Predictions of a model fitted to DFT for possibly hypothetical materials:

We ran ML-r2SCAN on V12Co3Ga (Pmmm) and found that its least unscreened plasma energy over polarisations is 2.29 eV. We ran ML-r2SCAN on CaHZnGa2 (I-4m2) and found that its least unscreened plasma energy over polarisations is 4.83 eV. When Co1 Mg3 Sc4 (Pmmm, no. 47) is calculated with ML-r2SCAN, the least unscreened plasma energy over polarisations is 2.54 eV. We ran ML-r2SCAN on MgPd2Al3 (P63mc) and found that its least unscreened plasma energy over polarisations is 3.87 eV. When Ca3IrSn3Ge2 (P-62m) is calculated with ML-r2SCAN, the least unscreened plasma energy over polarisations is 2.65 eV. When Ca2RhCuIn (Imm2) is calculated with ML-r2SCAN, the least unscreened plasma energy over polarisations is 3.43 eV. When La1 Si1 Zr1 (P6_3/mmc, no. 194) is calculated with ML-r2SCAN, the least unscreened plasma energy over polarisations is 3.10 eV. When Eu2 Pd1 Sb3 (Pmm2, no. 25) is calculated with ML-r2SCAN+rVV10, the least unscreened plasma energy over polarisations is 1.97 eV.